bcc Mo(110)/cubic Cu3TaSe4(100) | ML-r²SCAN+rVV10 with HSE06 band edges (remark: this method failed a lab check) | n-type SBH: 1.13 eV
Mn3Cu2As3 (space group I4/mmm) | ML-r2SCAN | elastic shear modulus: 31.9 GPa
Ba3 Cd2 Cs1 Sn2 (space group Pm, monoclinic) | ML-HSE06 | predicted VBM–CBM gap: 0.00 eV
Ni1 O6 Sr2 Te1 (space group Fm-3m, cubic), neutral strontium-site vacancy, Sr-rich growth conditions | ML-r²SCAN+U | formation enthalpy: 10.05 eV
Ag2SeO4 (space group Fddd) | ML-r2SCAN | E_f: -0.53 eV atom⁻¹
a-Ga0.71Sb0.2As0.09 | ML-r²SCAN+D3 (remark: a learned potential made the glass) | ΔE_form: -0.30 eV atom⁻¹
Nb2 O6 Ru1 (space group P21/c, monoclinic) | ML-HSE06 | high-frequency dielectric constant: 7.76
As1 Nb1 Ru1 (space group F-43m, cubic) | ML-r2SCAN | effective mass of holes: 0.62 m0
tetragonal AgInS2(101) covered by cubic CdF2(111) | ML-r²SCAN+rVV10 with HSE06 band edges | valence-band edge of CdF2 above that of AgInS2: -3.63 eV
Ag2ScBiS4 (space group Imma), (110) surface | ML-r2SCAN | IP: 5.05 eV
Ag4 Ni9 Sr1 (space group I4/mcm, tetragonal) | ML-r2SCAN | plasma energy ħω_p (r2SCAN): 3.41 eV
Bi3 O7 V1 (space group P-1, triclinic) | ML-r2SCAN (remark: without LO-TO splitting) | highest optical phonon frequency at Γ: 886 cm^-1
alpha-tungsten, dilute Cu impurity | ML-r2SCAN | impurity solution energy relative to its pure element: 1.63 eV
tetragonal Mo3B2(110)/tetragonal HfO2(100) | ML-r²SCAN+rVV10 with HSE06 band edges (remark: this method failed a lab check) | n-type SBH: 2.19 eV
Al0.75Ga0.25N/In0.375Ga0.625N on AlN(0001) | ML-HSE06 + SOC (remark: this method failed a lab check) | conduction-band edge of In0.375Ga0.625N above that of Al0.75Ga0.25N: -1.58 eV
melt-quenched amorphous La0.35Ti0.31Zr0.2Ge0.14O1.82 | ML-r²SCAN+rVV10 (remark: a learned potential made the glass) | mass density ρm: 5.22 g/cc
C solute in Al at 500 K | ML-r2SCAN | segregation free energy at grain boundaries (ΔF_seg): -0.49 eV
Bi3 O6 Y1 (space group Pa-3, cubic) | ML-r2SCAN | E_f: -1.89 eV atom⁻¹
As1 B1 Be8 S6 Se2 (space group P3m1, trigonal) | ML-r2SCAN | static k value: 7.5
fcc Ag(111) on a cubic LaP(100) substrate | ML-r²SCAN+rVV10 (remark: this method failed a lab check) | ideal work of separation: 1.30 J m-2
In10 Nb1 Se3 Te2 (30-31) surface (space group P63/mmc, hexagonal) | ML-r²SCAN+rVV10 | electron work function: 4.07 eV
potassium bismuth sulfide (space group R-3m, rhombohedral), potassium self-interstitial | ML-r²SCAN+rVV10 with HSE06 band edges (remark: further charges may be stable) | (+1/0) charge transition level above the VBM: 2.12 eV
LuGa3Fe4Ag8O16 (space group Cmc21), (010) surface | ML-r²SCAN+U | IP: 5.53 eV
Ba1 Ge1 H2 O14 P4 (space group P-1, triclinic) | ML-HSE06 | predicted VBM–CBM gap: 7.04 eV
In3 Pd10 Sb3 (10-12) surface (space group P-62m, hexagonal) | ML-r2SCAN | electron work function: 4.52 eV
BaTiO3/PbSn0.25Ti0.75O3 interface, coherently strained to (001)-oriented NdScO3 | an ML model of a dielectric-dependent hybrid + SOC (remark: this method failed a lab check) | conduction-band edge of PbSn0.25Ti0.75O3 above that of BaTiO3: 0.00 eV
Si(001) with a MnCoSi overlayer, with Ba segregated at the interface | ML-r²SCAN with HSE06 band edges (remark: this method failed a lab check) | n-type SBH: 0.29 eV
cubic ZnS(110) covered by orthorhombic LiB3O5(210) | ML-r²SCAN+rVV10 with HSE06 band edges | valence-band edge of LiB3O5 above that of ZnS: -2.95 eV
TiC(100)/single-layer α-In2Se3 (octahedral In down) contact | ML-r²SCAN+rVV10 | unrelaxed work of separation W_sep: 0.57 J m-2
Na2PtGe2 (space group P-1), (011) surface | ML-r²SCAN+rVV10 | surface energy per unit area: 0.64 J m-2
Cu5 Nb3 (space group Im-3m, cubic) | ML-r2SCAN | elastic shear modulus: 51 GPa
AlSb(001) with a CuZn overlayer | ML-r2SCAN | interface energy: 0.90 J m-2